Compound	Symmetry	Case	Functional	Remark	Result
matlockite-type LaOBr(001)–TiN(001) interface	-	-	ML-r²SCAN+rVV10	this method failed a lab check	interfacial cleavage energy 0.32 J/m²
ScCo on top of CdZnTe₂(110)	-	-	ML-r²SCAN with HSE06 band edges	this method failed a lab check	n-type barrier height 0.26 eV
interface of Zn₀.₄₃₇₅Cd₀.₁₈₇₅Mg₀.₃₇₅Se₀.₅₆₂₅Te₀.₄₃₇₅ with Hg₀.₀₆₂₅Cd₀.₅₆₂₅Mg₀.₃₇₅Te, coherently strained to (001)-oriented Zn₀.₀₆₂₅Cd₀.₅₆₂₅Mg₀.₃₇₅Se	-	-	ML-HSE06+SOC	this method failed a lab check	VBO (Zn₀.₄₃₇₅Cd₀.₁₈₇₅Mg₀.₃₇₅Se₀.₅₆₂₅Te₀.₄₃₇₅ relative to Hg₀.₀₆₂₅Cd₀.₅₆₂₅Mg₀.₃₇₅Te) -0.62 eV
ordered Zn₀.₅Mg₀.₅O	Cmc2₁	neutral O vacancy (V_O), O-rich	ML-r²SCAN+rVV10	-	formation enthalpy 4.92 eV
AlGaAs₂(100) [zincblende (110)]/Bi₄Ge₃O₁₂(110) heterojunction	-	-	ML-r²SCAN+rVV10 with HSE06 band edges	-	VBO (AlGaAs₂ relative to Bi₄Ge₃O₁₂) 2.25 eV
Y5Pt4InAl15	I4mm	-	ML-r²SCAN	-	formation energy from the elements -0.80 eV per atom
GeO₂(0001) (quartz type)–CuZn(110) interface	-	-	ML-r²SCAN+rVV10 with HSE06 band edges	-	n-type barrier height 0.50 eV
glassy Si₀.₈₄Mg₀.₁₆O₁.₄₁N₀.₂₉	-	-	ML-r²SCAN+rVV10	a learned potential made the glass	gravimetric density 2.52 g/cc